Surrogate-model predictions

Compound & Symmetry & System & Functional & Result \\
\hline
SiC & F-43m & Ni_Si-V_Si pair in the 0 charge state, 3C & estimated r2SCAN & migration enthalpy 4.56 eV \\
monoclinic HfO2 & - & P at a Hf site paired with Zr in place of one Hf atom & ML-HSE06 & binding energy (positive if they attract) (P_Hf(+1) + Zr_Hf(0) → P_Hf–Zr_Hf(+1)) 0.07 eV \\
α-Al2O3 & - & Cu_Al-V_Al pair with charge -5 & estimated r2SCAN & diffusion barrier 2.23 eV \\